ML estimates for known or invented materials.

amorphous Ge23Te57Se20 / ML-r2SCAN with HSE06's shift (remark: a learned potential made the glass; this method failed a lab check) / predicted Tauc band gap 0.78 eV
AlIn5(10-11) surface in P-62m / ML-DFT (r2SCAN) / work function φ 3.98 eV
junction between In0.25Ga0.75As0.125Sb0.875 and Al0.375Ga0.625As0.1875Sb0.8125 on InAs(001) / ML-HSE06 + SOC (remark: this method failed a lab check) / valence-band edge of In0.25Ga0.75As0.125Sb0.875 above that of Al0.375Ga0.625As0.1875Sb0.8125 0.24 eV
LiCu2HPd in P1 / ML-DFT (r2SCAN) / formation energy -0.17 eV per atom
AlMg2AgSe4 in Pmn2_1, Va_Se⁰ center, Se-rich conditions / ML-DFT (r2SCAN) / formation energy 3.37 eV
Sb16Te35PdPt7 in Imm2 / ML-r2SCAN+rVV10 / modulus of rigidity 22.7 GPa
Rh3Pd4Cu4In2Al7 in Pnnm / ML-r2SCAN+rVV10 / formation energy -0.63 eV per atom
MnK6Se4(11-20) surface in P6_3mc, from the bulk band edges / ML-r2SCAN+rVV10 / VBM depth below vacuum 2.62 eV
Pd7Se4(221) surface in P-43m / ML-DFT (r2SCAN) / surface energy σ 0.78 J/m²
Y2H2BrCl3 in P3m1 / ML-r2SCAN and r2SCAN+rVV10 / ε(0) 7.3
Rb2Cs2TeSeI12 in P-3 / ML-r2SCAN+rVV10 / mh 3.14 m_0
AlBeZnLiS4 in P2_1 / ML-hybrid DFT (HSE06) / predicted energy band gap 4.66 eV
cubic BaNbO3(111) deposited on orthorhombic ZnSiN2(120) / ML-r2SCAN+rVV10 (remark: this method failed a lab check) / work of separation (WoS) 3.10 J/m²
Mn2PtCo in I-4m2 / ML-DFT (r2SCAN) / predicted energy band gap 0.00 eV
amorphous ZrO2 covered by Pt3Al, with 2 interfacial O atoms per nm² / ML-DFT (r2SCAN) (remark: a learned potential made the glass; this method failed a lab check) / effective work function of the metal on the dielectric 5.03 eV
Y2SSe2 in Immm / ML-DFT (r2SCAN) / r2SCAN electronic dielectric constant 6.12